Estimates, from a fitted model

Columns: ML-estimated energy gap [electron-volts]; ML-estimated Debye temperature θ_D [kelvin]; ML-estimated isotropic shear modulus [GPa]
ScAsS4 = 2.2, 256, 14.5
GaTe0.5S0.5 = 1.9, 213, 19.7
Sn0.8Ge0.2Se (Pnma, no. 62) = 0.9, 190, 17.7
ZnGa2PbS5 = 2.7, 251, 23.2
Pb0.48Sr0.52Te = 1.2, 178, 21.3
Rb5GaSe4 = 2.7, 142, 7.0
GeH5N2CF3 (Pm-3m, no. 221) = 5.9, 314, 10.7
AgLaS3 = 1.8, 255, 25.1
LiIn0.2Ga0.8Ge2Se6 = 2.5, 215, 15.5
Se0.01MoS1.99 = 1.8, 307, 39.4
Zn0.9499Cd0.05O = 3.1, 413, 42.4
CsCd4Ga5Se12 = 2.3, 193, 16.6
ScCuBa0.0125Ca0.0375O2 (R-3m, no. 166) = 3.9, 450, 48.6
Ni3Cd2Al3Se8 = 1.3, 214, 19.1
Ca2Cu2HfO5 = 3.1, 374, 44.1
KYbSe1.8S0.2 = 1.9, 206, 21.2
TlPt12Se10Cl5 = 1.2, 162, 17.2
Cd0.13Mg0.87CO3 = 6.1, 607, 55
NaBiO0.6S1.4 = 1.4, 214, 20.3
AgSmSe2 = 1.6, 209, 24.2
Lu0.22Yb0.78VO4 = 3.7, 422, 56
Y2Ni2O5 = 2.8, 464, 71
AsPIr = 1.0, 448, 124
SrSbO2Cl = 3.6, 255, 23.2
Ba0.5Pb0.5O3 = 2.7, 249, 24.3
Ba(BiO2)2 = 3.0, 184, 18.3
Ba0.9Sr0.1O = 4.2, 288, 36.7
Bi3Se2ClO11 = 3.6, 246, 25.7
Sr0.16Pb0.84Se = 0.63, 180, 25.9
Cu3NbS3.4Ge0.6 = 1.8, 303, 33.6
CuGeS3 = 2.0, 263, 19.0
TbAs2BiO8 = 3.7, 369, 48.4